Rough figures, taken from calculations and perturbed at random

With approximate HSE06, we obtain for chlorine at an oxygen site beside carbon on the oxygen site in monoclinic ZrO2 (remark: a level of C_O–Cl_O may be missing) a binding energy of the pair in charge state -2 of 0.35 eV.
Calculations on a complex of Na at a site normally held by Zn and the Li_Zn substitutional defect at nearest-neighbour separation in wurtzite ZnO with approximate HSE06 yield a thermodynamic -1/-2 level above the valence band of 0.47 eV.
With approximate HSE06, we obtain for C on O's site next to Y on Al's site in corundum (Al2O3) (remark: C_O–Y_Al(-2) has rearranged away from the named sites) a binding energy (positive if they attract) (Fermi level at the conduction band's bottom) of 0.63 eV.
Calculations on substitutional N on the O site as a nearest neighbour of a single Y atom replacing Hf in polar orthorhombic HfO2 with approximate HSE06 yield a charge transition level (+1/0) below the conduction band minimum of 3.93 eV.
With approximate HSE06, we obtain for Ge on Si's site next to interstitial F in 4H-SiC a complex binding energy for total charge +1 of -0.37 eV.
Calculations on a vacancy of Ga next to interstitial F in wurtzite GaN with approximate HSE06 (remark: v_Ga–F_i(-4) may not be converged; v_Ga–F_i can rearrange into a lower defect; F_i can rearrange into a lower defect) yield a binding energy (positive if they attract) (v_Ga(-3) + F_i(-1) → v_Ga–F_i(-4)) of -0.82 eV.
With approximate HSE06, we obtain for the Ta_Hf-O_i complex in HfZrO4 (Pc) (an ordered alloy) (remark: the host may rearrange around Ta_Hf–O_i(+3); the host may rearrange around O_i(+2)) a complex binding energy for total charge +3 of -0.05 eV.
Calculations on Sc at a Ti site beside a F atom occupying an O site in antiferrodistortive SrTiO3 with approximate HSE06 (remark: sensitive to the host's soft mode; the perfect host can distort, which the reference lacks) yield a binding energy (positive if they attract) (between neutral defects) of 3.72 eV.
Calculations on Mg at an Al site beside Be replacing an Al atom in wurtzite AlN (P63mc) with approximate HSE06 yield a transition level for +1/0 relative to the VBM of 0.22 eV.
Calculations on the N-on-O substitution next to Zr substituting for Si in α-quartz SiO2 (P3221) with approximate HSE06 yield a E(+2/+1) − E_VBM of 1.23 eV.